Within ML-r²SCAN, amorphous La46Sb34Y13Ti7 oxide (remark: a learned potential made the glass) is found to have a predicted gap with tail states of 3.5 eV. amorphous Al62Si33Ta5 oxide was studied in ML-HSE06 (remark: a learned potential made the glass), where its predicted gap with tail states equals 5.4 eV. amorphous Al0.58Ta0.21Ge0.16Ba0.05Ox was studied in ML-r²SCAN (remark: a learned potential made the glass), where its predicted gap with tail states equals 4.0 eV. amorphous Si48Ta35Mg17 oxynitride with 28% N was studied in ML-r²SCAN (remark: a learned potential made the glass), where its predicted gap with tail states equals 2.7 eV. amorphous silicon aluminum oxynitride (Si0.85Al0.15O1.353N0.382) was studied in ML-HSE06 (remark: a learned potential made the glass), where its predicted gap with tail states equals 5.0 eV. amorphous S67Mg33 oxide was studied in ML-r²SCAN (remark: a learned potential made the glass), where its predicted gap with tail states equals 4.3 eV. amorphous Ga–Ge–Si–S (9 at.% Ga, 23 at.% Ge, 21 at.% Si and 47 at.% S) was studied in ML-r2SCAN+D3 (remark: a learned potential made the glass), where its predicted gap without tail states equals 1.7 eV. amorphous Mg0.41Sc0.38Al0.14Ti0.07Ox was studied in ML-HSE06 (remark: a learned potential made the glass), where its predicted gap with tail states equals 4.7 eV.